La-Pd-Sn compound LaPdSn4 (#63) by ML-r²SCAN -> permittivity at 633 nm (ε2) 25.1
O4RuGa12 (Im-3m) by ML-r²SCAN -> permittivity at 633 nm (ε2) 19.5
GeCu4ZnAl2 (#123) by ML-r²SCAN -> permittivity at 633 nm (ε2) 31.9
lanthanum platinum arsenide LaPt2As2 (#129) by ML-r²SCAN -> permittivity at 633 nm (ε2) 15.2
Pr-Th-Co compound PrThCo4 (#47) by ML-r²SCAN -> permittivity at 633 nm (ε2) 29.8
Y5Hf5Mg2Zn6Ru2 (#71) by ML-r²SCAN -> permittivity at 633 nm (ε2) 21.5
Cu2Ag2Bi (P4/mbm) by ML-r²SCAN -> permittivity at 633 nm (ε2) 22.6
rhodium palladium germanide Rh4Pd5Ge4 (#87) by ML-r²SCAN -> permittivity at 633 nm (ε2) 19.3
lanthanum hafnium copper silicide LaHf2Cu4Si4 (#71) by ML-r²SCAN -> permittivity at 633 nm (ε2) 20.6
Ca-Ta-Zn compound Ca3TaZn4 (#166) by ML-r²SCAN -> permittivity at 633 nm (ε2) 15.7
cobalt palladium platinum selenide CoPdPtSe4 (#74) by ML-r²SCAN -> permittivity at 633 nm (ε2) 18.3
Ti6CN5 (#12) by ML-r²SCAN -> permittivity at 633 nm (ε2) 3.3
LaYMg (Cmcm) by ML-r²SCAN -> permittivity at 633 nm (ε2) 21.8
Sn-Pt-Au compound SnPt4Au8 (#139) by ML-r²SCAN -> permittivity at 633 nm (ε2) 17.6
Pd-Ag-Rh compound Pd8AgRh2 (#12) by ML-r²SCAN -> permittivity at 633 nm (ε2) 22.3
Nb-Pt compound Nb15Pt (#221) by ML-r²SCAN -> permittivity at 633 nm (ε2) 25.6